Pmmn Cu3Sn(100) on Cmcm SnSe(010) was studied in ML-r²SCAN+rVV10, where its shortest nearest-neighbour distance across the interface equals 2.69 Å.
Within ML-r2SCAN, amorphous iron-nickel-boron (90 at.% Fe, 4 at.% Ni and 6 at.% B) (remark: a learned potential made the glass) is found to have a mean number of nearest neighbours of 12.5.
triclinic Ba3Ta2O18P4 (space group P-1) was studied in ML-r2SCAN, where its lattice vibrational free energy at 200 K equals 70.1 meV atom⁻¹.
orthorhombic Sc6In2SbRh3 (space group Pmm2) was studied in ML-r2SCAN, where its interband ε2 averaged over 800–2500 nm equals 33.1.
Within ML-r2SCAN, orthorhombic IrAl2Sb (space group Ama2) is found to have a K/G of 2.32.
rhombohedral Cr4BaVS8 (space group R3m) was studied in ML-r2SCAN, where its Poisson coefficient equals 0.302.
HoGa3 (space group R-3m) was studied in ML-r2SCAN, where its bare Drude plasma energy equals 4.18 eV.
hexagonal FrBeCO3F (space group P-62m) was studied in ML-r2SCAN, where its lattice vibrational free energy at 100 K equals 91.2 meV atom⁻¹.